Predictions of a model fitted to DFT for real and hypothetical materials (not calculations)

- tetragonal Sr$_2$MnO$_4$ in I4$_1$/acd: ML-r²SCAN+U and HSE06 static dielectric constant κ 20.4
- FeIr/a-ZrO$_2$ gate stack: ML-r2SCAN (remark: a learned potential made the glass) unrelaxed work of separation 2.20 J m-2
- K2Mg3Te4 in Pm, temperature: 300: ML-r2SCAN isotopically pure average lattice thermal conductivity at room temperature (r2SCAN, BTE) 0.66 W/m·K
- amorphous Sb43Ge7Se50: ML-r²SCAN+rVV10 (remark: a learned potential made the glass) dens. 5.27 g/cm^3